B3S3F3(12-31) surface (P63/m, hexagonal); ML-r2SCAN+rVV10; surface energy per unit area 0.13 J/m²
TlAg2Na (Pmma, orthorhombic); ML-DFT-r2SCAN; estimated band gap 0.00 eV
a-Si30.8Li5O64.2; ML-DFT-r2SCAN (remark: a learned potential made the glass); zero-frequency dielectric constant 4.45
AgMoO6As(0 1 0) surface (Pnma, orthorhombic); ML-DFT-r2SCAN; ionization potential 7.00 eV
MoTi4Sc3N8 (R-3m, rhombohedral); ML-DFT-PBEsol; modulus of rigidity 185 GPa
ScP on a GaSb (001) substrate; ML-DFT-r2SCAN; γ_int 0.86 J/m²
Cs6GeBi2PbAu2 (P-1), temperature: 300; ML-DFT-r2SCAN; direction-averaged phonon thermal conductivity of the isotopically pure crystal at 300 K from the Boltzmann transport equation with r2SCAN 0.240 W m-1 K-1
SrTl2O2 (P-3m1, trigonal); ML-DFT-r2SCAN; electron band mass 0.36 mₑ
NaCl-type dysprosium monosulfide, S vacancy diffusion, path: the easiest; ML-r2SCAN on a learned potential's paths; activation energy for migration 2.23 eV
Cu2MoO5 (C2/m); ML-DFT-r2SCAN; effective mass of holes 5.4 mₑ
BiOF (P4/nmm), Bi vacancy, in the growth that favours it most; ML-r2SCAN+rVV10 with HSE06 band edges (remark: further charges may be stable); E_form (EF at midgap) 1.72 eV
CeSnNSeBr (P4/nmm), (001) surface; ML-DFT-r2SCAN; surface energy per unit area 0.06 J/m²